ML estimates for possibly hypothetical materials:

Crystal, Space group, Theory, Remark, Result
At₇Cs₂Mg₂S₁₇Zr₇, P1̄, ML-r2SCAN+rVV10, -, elastic shear modulus 10.8 GPa
"Ge₁₋ₓSnₓ (x = 0.125)/magnesium selenide heterojunction, coherently strained to (001)-oriented Ge", -, ML-HSE06+SOC, this method failed a lab check, VBO (Ge₀.₈₇₅Sn₀.₁₂₅ relative to MgSe) 2.33 eV